Estimates for ideal, clean interfaces

{"formula": "cubic CoGa(111)/α-Al(100) interface", "xc": "ML-predicted r2SCAN+rVV10", "ideal work of separation [J m⁻²]": 4.07}
{"formula": "hexagonal tantalum disulfide (0001)/cubic calcium fluoride (111) interface", "xc": "ML-predicted r2SCAN+rVV10", "remark": "this method failed a lab check: work of separation", "ideal work of separation [J m⁻²]": 0.24}
{"formula": "rhombohedral nickel carbide (10-14)/hexagonal ruthenium(0001) interface", "xc": "ML-predicted r2SCAN+rVV10", "ideal work of separation [J m⁻²]": 4.36}
{"formula": "tetragonal manganese(II) fluoride (100)/orthorhombic beryllium silicon nitride (010) interface", "xc": "ML-predicted r2SCAN+rVV10", "ideal work of separation [J m⁻²]": 1.47}
{"formula": "cubic lanthanum hexaboride (111)/rhombohedral CaSnF6(11-20) interface", "xc": "ML-predicted r2SCAN+rVV10", "remark": "this method failed a lab check: work of separation", "ideal work of separation [J m⁻²]": 0.68}
{"formula": "hexagonal cobalt(0001)/orthorhombic bismuth oxysulfide (110) interface", "xc": "ML-predicted r2SCAN+rVV10", "remark": "this method failed a lab check: work of separation", "ideal work of separation [J m⁻²]": 1.32}
{"formula": "orthorhombic Ru2Si(100)/cubic cobalt aluminide (100) interface", "xc": "ML-predicted r2SCAN+rVV10", "ideal work of separation [J m⁻²]": 5.23}
{"formula": "palladium(111) in contact with B-terminated ditantalum boride (001)", "xc": "ML-predicted r2SCAN+rVV10", "remark": "this method has passed no lab check, and failed one on pairs that react", "ideal work of separation [J m⁻²]": 4.38}
{"formula": "Cmcm V2B3(010) on I4/mmm Sr4P2O(101)", "xc": "ML-predicted r2SCAN+rVV10", "remark": "this method failed a lab check: work of separation", "ideal work of separation [J m⁻²]": 1.44}
{"formula": "Fm-3m Ir2P(100) on Cmcm YSi(111)", "xc": "ML-predicted r2SCAN+rVV10", "ideal work of separation [J m⁻²]": 4.68}
{"formula": "orthorhombic dicobalt silicide (101)/hexagonal cobalt(0001) interface", "xc": "ML-predicted r2SCAN+rVV10", "ideal work of separation [J m⁻²]": 4.51}
{"formula": "L10 NbIr(100)/D8m pentavanadium trisilicide (110) interface", "xc": "ML-predicted r2SCAN+rVV10", "ideal work of separation [J m⁻²]": 5.29}